Machine-learning estimates, not calculations

A complex of an interstitial Ni atom and a single Cu interstitial at nearest-neighbour separation in rutile GeO2 was studied in estimated HSE06 (remark: shallow levels aren't counted), where its E(+2/+1) − E_VBM equals 2.56 eV.
Nb on Ga's site next to interstitial C in β-Ga2O3 was studied in surrogate HSE06, where its energy lowering upon pairing, Nb_Ga(0) + C_i(0) → Nb_Ga–C_i(0) equals 0.76 eV.
Within ML-estimated r2SCAN, the -1 state of diffusing As interstitials in C (Fd-3m) (diamond-cubic) is found to have an energy barrier for diffusion (excluding formation) of 5 eV.
Within ML-estimated HSE06, the Ca_Hf-N_i complex in monoclinic HfO2 is found to have a binding energy (positive if they attract) (between neutral defects) of 3.77 eV.
Within ML-predicted HSE06, a K_i interstitial beside the O vacancy in α-quartz SiO2 is found to have a binding energy associated with v_O(0) + K_i(+1) → v_O–K_i(+1) of 0.15 eV.
An extra Na atom between lattice sites as a nearest neighbour of an interstitial Cl atom in silicon was studied in ML-HSE06, where its pair binding energy at total charge +2 equals -0.06 eV.
Within ML-predicted HSE06, a nearest-neighbor pair of a vacant gallium site and substitutional fluorine on the arsenic sublattice in zinc-blende GaAs (F-43m) (remark: shallow levels aren't counted) is found to have a position of the 0/-1 level above the VBM of 0.25 eV.
The As_C-F_C pair in 4H-SiC was studied in ML-estimated HSE06 (remark: shallow levels aren't counted), where its ε(+2/+1) − E_V equals 2.31 eV.
F at a N site paired with Ta in place of one Ga atom in hexagonal GaN was studied in surrogate HSE06 (remark: shallow levels aren't counted), where its energy of the +2/+1 transition above the valence band top equals 2.43 eV.
Ge at a site normally held by Al paired with Si on the N sublattice at nearest-neighbour distance in wurtzite AlN was studied in ML-estimated HSE06 (remark: shallow levels aren't counted), where its +1/0 thermodynamic level (from VBM) equals 1.77 eV.
Within surrogate HSE06, the Te_O substitutional defect immediately neighbouring one Li atom in place of a host Si atom in Si2N2O (Cmc21) is found to have a binding energy (positive if they attract) (Li_Si(+1) + Te_O(+2) → Li_Si–Te_O(+3)) of 6.57 eV.
Within ML-estimated r2SCAN, the Sr_Sc–V_Sc complex carrying total charge -4 in Sc2O3 (Ia-3) (bixbyite) is found to have a migration energy of 2.69 eV.
Within ML-estimated HSE06, the Zr vacancy as a nearest neighbour of Al at a site normally held by Zr in monoclinic ZrO2 (remark: shallow levels aren't counted) is found to have a ε(-3/-5) referenced to the valence band edge of 2.31 eV.
A Hf_Al substitution next to an extra, interstitial N atom in α-Al2O3 (R-3c) was studied in ML-HSE06, where its binding energy (attraction positive) for Hf_Al(0) + N_i(-1) → Hf_Al–N_i(-1) equals 1.05 eV.
Within ML-predicted HSE06, Na on Mg's site next to P on O's site in rock-salt MgO is found to have an equilibrium binding energy at mid-gap of -0.26 eV.